According to ML-r2SCAN+rVV10 with HSE06 band edges, N substituting for S in Tl2ZnSnS4 (space group No. 121) (in the growth regime where the defect forms most readily) (remark: further charges may be stable) has a defect formation energy E^f for a mid-gap Fermi level of 2.80 eV.

According to ML-r2SCAN with HSE06 band edges, Si substituting for Al in BaSr2AlO4F (space group No. 140) (remark: further charges may be stable) has a trap level Et − Ev (0/+) of 5.51 eV.

At the ML model of a dielectric-dependent hybrid+SOC level, β-Ga0.5Al1.5O3/β-In0.5Al1.5O3 on β-Al0.75Ga1.25O3(−201) (remark: this method failed a lab check) shows a CBM of β-Al1.5In0.5O3 relative to β-Al1.5Ga0.5O3 of -0.33 eV.

According to an ML model of a dielectric-dependent hybrid+SOC, β-Ga0.5Al1.5O3/β-AlGa0.75In0.25O3 on β-Al0.5Ga1.5O3(−201) (remark: this method failed a lab check) has a CBM of β-AlIn0.25Ga0.75O3 relative to β-Al1.5Ga0.5O3 of -0.62 eV.

According to ML-r2SCAN with HSE06 band edges, a P-site vacancy in KZnP (space group No. 129) (remark: further charges may be stable) has a trap level Et − Ev (-/0) of 1.45 eV.

At the ML-r2SCAN with HSE06 band edges level, Cl substituting for S in TbSF (space group No. 129) (in the growth regime where the defect forms most readily) (remark: further charges may be stable) shows a defect formation energy E^f for a mid-gap Fermi level of -1.11 eV.

According to ML-r2SCAN+rVV10, V3Zn9Cu8Se4S12 (space group No. 4) has an electron band mass of 4.6 m₀.

At the ML-r2SCAN+rVV10 level, bilayer PbS (remark: this method failed a lab check) shows a W_sep of 0.388 J m⁻².

According to ML-r²SCAN, the (001) surface of Li2AlF5 (space group Cmcm) has an ionisation energy of 8.86 eV.

According to ML-r2SCAN+rVV10, glassy zirconium-nitrogen (64 at.% Zr and 36 at.% N, density 2.377 g/cm³) (remark: a learned potential made the glass) has a formation energy relative to the pure elements of -1.22 eV atom⁻¹.

At the ML-HSE06+SOC level, AlAs/ZnTe on InP(110) (remark: this method failed a lab check) shows a VBM of AlAs relative to ZnTe of -0.46 eV.

At the ML-r²SCAN level, Sc3MnPt4 (space group No. 123) shows a Drude plasma frequency of 5.69 eV.